# A fitted model's guesses for materials that may not exist (not simulated directly)

Ge0.96875Si0.03125–Al0.625In0.375As heterointerface on a (001) GaAs substrate
functional: ML-HSE06+SOC
remark: this method failed a lab check
hole barrier from the first layer into the second: 0.77 eV

iron-cobalt-hafnium metallic glass (57 at.% Fe, 35 at.% Co and 8 at.% Hf)
functional: ML-DFT (r2SCAN)
remark: a learned potential made the glass
density: 8.96 g/cm³